Surrogate-model predictions

anatase (titanium dioxide), Lu-Cu pair (LuTi–CuTi) by ML-predicted HSE06 hybrid DFT (remark: shallow levels aren't counted) => (-1/-2) thermodynamic transition level below the conduction band edge 2.33 eV
w-aluminum nitride, Nb-Mn pair (NbAl–MnAl) by ML-predicted HSE06 hybrid DFT (remark: shallow levels aren't counted) => (-1/-2) thermodynamic transition level below the conduction band edge 0.12 eV
zincite (zinc oxide), Nb-Ca pair (NbZn–CaZn) by estimated HSE06 hybrid DFT (remark: shallow levels aren't counted) => (+3/+2) thermodynamic transition level below the conduction band edge 0.98 eV
wurtzite gallium nitride in P6_3mc, hexagonal, defect pair of a vanadium interstitial defect and a N-site vacancy by estimated HSE06 hybrid DFT (remark: shallow levels aren't counted) => (+4/+3) thermodynamic transition level below the conduction band edge 2.83 eV
zinc blende gallium arsenide in F-43m, cubic, Mg-Ga pair (MgGa–GaAs) by surrogate HSE06 hybrid DFT (remark: shallow levels aren't counted) => (+1/0) thermodynamic transition level below the conduction band edge 1.22 eV
monoclinic hafnia in P2_1/c, monoclinic, O-Ni pair (OHf–NiHf) by estimated HSE06 hybrid DFT (remark: shallow levels aren't counted) => (+1/0) thermodynamic transition level below the conduction band edge 4.36 eV
bixbyite indium(III) oxide in Ia-3, cubic, Ti-C pair (TiIn–CIn) by estimated HSE06 hybrid DFT (remark: shallow levels aren't counted) => (+3/+2) thermodynamic transition level below the conduction band edge 2.38 eV
monoclinic zirconium dioxide, vacancy-Cu pair (VZr–CuZr) by surrogate HSE06 hybrid DFT (remark: shallow levels aren't counted) => (-3/-5) thermodynamic transition level below the conduction band edge 2.87 eV
molybdenite (molybdenum disulphide) in P6_3/mmc, hexagonal, Se-La pair (SeS–LaMo) by estimated HSE06 hybrid DFT (remark: shallow levels aren't counted) => (+1/0) thermodynamic transition level below the conduction band edge 1.32 eV
sinoite (disilicon dinitride oxide), Sr-P pair (SrSi–PSi) by ML-predicted HSE06 hybrid DFT (remark: shallow levels aren't counted) => (+2/+1) thermodynamic transition level below the conduction band edge 6.38 eV
ordered Hf0.5Zr0.5O2 in Pc, monoclinic, vacancy-B pair (VHf–BZr), chemically ordered alloy by ML-predicted HSE06 hybrid DFT (remark: shallow levels aren't counted) => (0/-1) thermodynamic transition level below the conduction band edge 4.29 eV
cubic calcium fluoride, vacancy-N pair (VCa–NF) by estimated HSE06 hybrid DFT (remark: shallow levels aren't counted) => (+2/+1) thermodynamic transition level below the conduction band edge 7.56 eV